Neural-network predictions for possibly hypothetical materials (not simulated directly):

Fm-3m Pt(110) on P63/mmc AgCoO2(0001) by ML-r2SCAN+rVV10 (remark: this method failed a lab check) => interfacial work of separation 2.7 J/m^2
Al(100) [Fm-3m] on top of CuSe2(010) [Pnnm] by ML-r2SCAN+rVV10 (remark: this method failed a lab check) => interfacial work of separation 1.7 J/m^2
W2B(101) [I4/mcm] on top of BaNb4O6(001) [P4/mmm] by ML-r2SCAN+rVV10 (remark: this method failed a lab check) => interfacial work of separation 2.4 J/m^2
Nb3Si2(110) [P4/mbm] on top of Cu3Al(001) [Pmmn] by ML-r2SCAN+rVV10 (remark: this method failed a lab check) => interfacial work of separation 3.6 J/m^2
GaN(11-20) [P6_3mc] on top of LaOF(100) [P4/nmm] by ML-r2SCAN+rVV10 (remark: this method failed a lab check) => interfacial work of separation 1.3 J/m^2
PdHg(101) [P4/mmm] on top of CaO(100) [Fm-3m] by ML-r2SCAN+rVV10 (remark: this method failed a lab check) => interfacial work of separation 0.8 J/m^2
ZnSe(110) [F-43m] on top of BN(0001) [P6_3/mmc] by ML-r2SCAN+rVV10 (remark: this method failed a lab check) => interfacial work of separation 0.2 J/m^2
Ni2Si(001) [Pnma] on top of Nb5N6(0001) [P6_3/mcm] by ML-r2SCAN+rVV10 (remark: this method failed a lab check) => interfacial work of separation 2.9 J/m^2
Fm-3m KCl(100) on I-4 InPS4(100) by ML-r2SCAN+rVV10 (remark: this method failed a lab check) => interfacial work of separation 0.1 J/m^2
R-3m Ge4As2Te7(0001) on P63mc CdSe(0001)A by ML-r2SCAN+rVV10 (remark: this method failed a lab check) => interfacial work of separation 0.3 J/m^2
ZrH2(101) [I4/mmm] on top of BP(110) [F-43m] by ML-r2SCAN+rVV10 (remark: this method failed a lab check) => interfacial work of separation 2.1 J/m^2
Nb(100) [Im-3m] on top of GeTe(11-20) [R3m] by ML-r2SCAN+rVV10 (remark: this method failed a lab check) => interfacial work of separation 3.1 J/m^2
AlInP2(112) [P-4m2] [zincblende (110)] on top of Cr3C2(100) [Pnma], fit 4 by ML-r2SCAN+rVV10 (remark: this method failed a lab check) => interfacial work of separation 2.8 J/m^2
TlBr(110) [Pm-3m] on top of AlInAs2(001) [P-4m2] [zincblende (100)] by ML-r2SCAN+rVV10 (remark: this method failed a lab check) => interfacial work of separation 0.5 J/m^2
Zr5Si3(10-10) [P6_3/mcm] on top of HfO2(010) [Pbca] by ML-r2SCAN+rVV10 (remark: this method failed a lab check) => interfacial work of separation 2.9 J/m^2
MoP(10-11) [P-6m2] on top of Ta2B(101) [I4/mcm], fit 4 by ML-r2SCAN+rVV10 (remark: this method failed a lab check) => interfacial work of separation 4.8 J/m^2